Calculated results with some random noise added

formula  symmetry  system  theory  result
2H-AlN  -  Y atom occupying an Al lattice site neighboring a Zn atom occupying an Al lattice site  approximate hybrid DFT (HSE06)  binding energy (isolated defects minus complex) for Y_Al⁰ + Zn_Al⁰ ⇌ (Y_Al–Zn_Al)⁰ 0.11 eV
corundum (Al₂O₃)  -  Ca atom occupying an Al lattice site neighboring a Zr atom occupying an Al lattice site  approximate hybrid DFT (HSE06)  binding energy (isolated defects minus complex) for neutral pair from neutral constituents 4.72 eV
beta-Ga₂O₃  C2/m, #12  Al atom occupying a Ga lattice site neighboring a Si atom occupying a Ga lattice site  approximate hybrid DFT (HSE06)  binding energy (isolated defects minus complex) for Al_Ga⁰ + Si_Ga¹⁺ ⇌ (Al_Ga–Si_Ga)¹⁺ -0.22 eV